Please note that all values here are machine-learned estimates of the indicated method's results, not actual calculations or measurements. Some random noise has been added.

Note on the vacancy-centred Sb2AsV cluster in α-germanium: total association energy (energy released when the vacancy and all dopants come together, all species neutral) with surrogate HSE06 is 4.4 eV.
Using surrogate HSE06, we find that the pairing energy for neutral defects (positive = bound) for a missing N atom complexed with vanadium at the B position in h-BN (P6_3/mmc) is 4.1 eV.
Property: work of separation; system: the platinum (111)-on-lithium metasilicate (100) interface carrying fluorine at 7.0 atoms per nm² (remark: this method failed a lab check: a work of adhesion's change between two substrates); surrogate r²SCAN+rVV10 value: 0.6 J/m².
For reference, the surrogate HSE06 Eb (isolated defects minus complex) for neutral defects for a nitrogen interstitial paired with sodium incorporated on the zirconium sublattice (N(i)–Na(Zr)) in baddeleyite (zirconium oxide) is 3.2 eV.
This section concerns the nearest-neighbour pair of an extra sulfur atom on the monolayer and an adsorbed fluorine atom in molybdenum diselenide monolayer, whose binding energy (separated minus paired, all defects neutral) in surrogate HSE06 is 1.2 eV.
The surrogate r2SCAN result for the segregation energy (final minus initial energy as the dopant leaves the semiconductor interior for the best interface site) of zinc occupying one Ge site at the germanium (001) face beneath a layer of TaRu (relaxed from COD 1523017) (remark: an idealized interface) is about -0.78 eV.
Property: work of separation (relaxed separated slabs minus the joined interface, per unit area, with the impurity on its preferred side); system: antimony (0001) bonded to B-terminated zirconium diboride (0001) with nitrogen impurities at 1.9e14 cm⁻² in between (remark: this method has passed no lab check, and failed one on pairs that react); surrogate r²SCAN+rVV10 value: 1.31 J/m².
Going by surrogate HSE06, the binding energy (positive if they attract) (between neutral defects) for a complex of Br incorporated on the O sublattice and C incorporated on the O sublattice in zircon-type hafnium orthosilicate should be 3.6 eV.
The surrogate HSE06 value of the complex binding energy (neutral defects, positive = bound) for the (As_S + Alᵢ) complex in cubic zinc sulphide is about 4.7 eV.
Note that the surrogate HSE06 interstitial trapping energy (energy before capture minus energy after, neutral charge states throughout) for the complex formed when an extra oxygen atom between lattice sites joins a single Al4V defect in diamond cubic Si (Fd-3m) is 3.2 eV.
For an interface holding 2/3 ML of boron between niobium (110) and magnesium oxide (001) (remark: this method failed a lab check: a work of adhesion's change between two substrates), the relaxed work of separation expected from surrogate r²SCAN+rVV10 is about 1.27 J/m².
The surrogate HSE06 number for the attachment energy (one extra neutral interstitial joining a neutral cluster, positive if bound) of an interstitial vanadium atom added to a vacancy whose nearest neighbours include four B in α-Ge is 4.21 eV.
The work of separation that surrogate r2SCAN assigns to the tin (100)/V-terminated vanadium aluminum carbide (0001) boundary decorated with 7.8 atoms/nm² of sulfur (remark: not checked against measurements) is 0.29 J/m².
